## Al3InP4 (P-43m, no. 215)
ML-r²SCAN results
electronic polarisability: 29 Å³ per formula unit

## Au2Tc (P4/mmm, no. 123)
ML-r²SCAN results
estimated E_gap with SO coupling: 0.0 eV

## La6C2Te3S (Cm, no. 8)
ML-r²SCAN results
minimum principal-axis bare plasma energy ħω_p,min: 1.6 eV

## GaSr2NaCl8 (Cmmm, no. 65)
ML-r²SCAN+U results
electron effective mass along the c axis: 0.6 mₑ

## In2Te2S (P-43m, no. 215)
ML-r²SCAN+rVV10 shifted to the HSE06 gap results
ideal solar cell efficiency η (thickness L = 0.5 μm, direct absorption): 25 %

## CsGe2BO6 (C2/c, no. 15)
ML-r²SCAN results
electron DOS mass m_de: 0.5 mₑ

## Cu2TiSc (Amm2, no. 38)
ML-r²SCAN results
Ranganathan–Ostoja-Starzewski anisotropy index: 1.9

## TiW7 (R-3m, no. 166)
ML-r²SCAN results
cohesive energy with SOC: 7.3 eV atom⁻¹

## I4/m Ti4O5(101) on P-3m1 CaMg2N2(0001)
ML-r²SCAN+rVV10 results
minimum interfacial distance: 1.9 Å

## CsTlBr4 (cesium tetrabromothallate) (P2_12_12_1, no. 19)
ML-r²SCAN+rVV10 shifted to the HSE06 gap results
energy at which direct absorption first reaches 10 per micrometre: 3.2 eV

## Sc3ZnGa6 (P2_1/m, no. 11)
ML-r²SCAN results
density: 5.9 g/cm3

## YHf3Zr9Si32Mo3 (P1, no. 1)
ML-r²SCAN results
elastic tensor component C66: 128 GPa

## Mg3SeO6 (P2_1/c, no. 14)
ML-r²SCAN shifted to the HSE06 gap results
estimated absorption onset energy minus bandgap: 0.35 eV

## MnTi4O8 (Imma)
ML-r²SCAN+U results
logarithmic volume derivative of the magnetic moment: 0.3

## Ni9ZnZr6Hf5 (Cmmm, no. 65)
ML-r²SCAN results
imaginary dielectric function ε_2 (interband only) at 3 eV: 15

## TlAs12H12 (Immm)
ML-r²SCAN+rVV10 shifted to the HSE06 gap results
589 nm birefringence: 0.23

## K5AgO2Te (P4/mmm)
ML-r²SCAN+rVV10 results
m_e* (∥ ab): 1.1 mₑ

## Sc3Ge2Se3 (I4/mmm, no. 139)
ML-r²SCAN results
reflectance at 550 nm: 40 %

## V2HfBa3O9 (C2, no. 5), T/K = 300
ML-r²SCAN+U results
median τ of heat-carrying phonons: 13 ps

## P-31m BaSb2O6(10-12) on Fd-3m Si(100), fit 4
ML-r²SCAN+rVV10 with HSE06 band edges results
barrier height for electrons going from Si to BaSb2O6: -0.1 eV

## Zr7C2 (C2/m, no. 12)
ML-r²SCAN results
Young's modulus (Y): 141 GPa

## Ag4Fe2Sr (I4/mmm, no. 139)
ML-r²SCAN results
reflectance at 550 nm: 57 %

## CuAu (101) on top of PbF2 (110) (fluorite structure)
ML-r²SCAN+rVV10 results
interfacial spacing d: 2.4 Å

## La3RhIn (C2/m)
ML-r²SCAN results
smallest intraband plasma frequency: 1.9 eV